Output of a DFT surrogate for possibly hypothetical materials (not first-principles results).

Te2S [Pm] was studied in ML-r²SCAN (remark: without LO-TO splitting), where its highest-frequency Γ mode without LO–TO splitting equals 286 cm^-1.
Within ML-r²SCAN, amorphous Al0.51Mg0.38Hf0.11O1.365 (remark: a learned potential made the glass) is found to have a low-frequency dielectric constant of 10.
amorphous Co56B27Fe17 was studied in ML-r²SCAN (remark: a learned potential made the glass; the modulus is about 15% above a fully relaxed glass's), where its Young's modulus of elasticity equals 196 GPa.
vacancy-ordered double perovskite ZrCs2I6 was studied in ML-HSE, where its predicted bandgap energy equals 2.6 eV.
Within ML-r2SCAN+rVV10, amorphous Al16Te65S19 (remark: a learned potential made the glass) is found to have a formation energy per atom of -0.2 eV atom⁻¹.
a Si0.25Ge0.65625Sn0.09375/In0.125Al0.5Ga0.375As heterostructure on a (001) InP substrate was studied in ML-HSE06+SOC (remark: this method failed a lab check), where its Ev(Si0.25Ge0.65625Sn0.09375) - Ev(In0.125Al0.5Ga0.375As) equals 0.7 eV.
Within ML-r2SCAN+rVV10, amorphous Ge52Sb9S39 (remark: a learned potential made the glass) is found to have a Young's modulus of elasticity of 43 GPa.
Hf2MgZr2 [Cmmm] was studied in ML-r²SCAN, where its predicted bandgap energy equals 0.0 eV.
Within ML-r2SCAN with hybrid band edges, the a-Er0.5Sn0.5O1.07N0.46/4H-SiC heterojunction (remark: a learned potential made the glass; this method failed a lab check; 4f levels left out) is found to have an electron tunneling barrier of -1.3 eV.
The (10-11) face of Cu5S3 [R-3m] was studied in ML-r²SCAN, where its E_vac − EF equals 5.2 eV.
Within ML-r2SCAN+rVV10, 1L-MoSSe (S side down) supported on TiTe2 is found to have a work of adhesion W_adh for rigid separation of 0.3 J/m2.
Within ML-r2SCAN+rVV10 with HSE06 band edges, a film of SnO2(110) on GdVO4(110) (remark: 4f levels left out) is found to have an Ev(SnO2) - Ev(GdVO4) of 0.3 eV.
Within ML-r2SCAN on a learned potential's paths, vacancy-mediated oxygen self-diffusion in Sc2O3 [Ia-3] (ion charge: -2, path: the easiest) is found to have a diffusion energy barrier of 1.0 eV.
Within ML-r²SCAN, the (105) face of Zn4MnZr5 [P4/mmm] is found to have a γ_surf of 1.7 J/m2.
Pr2Bi6Te13Pb3 [R-3m] was studied in ML-r2SCAN+rVV10, where its static dielectric constant equals 70.
Within ML-PBE0, RaCaDy4O8 [Pmc21] is found to have a high-frequency dielectric constant of 3.8.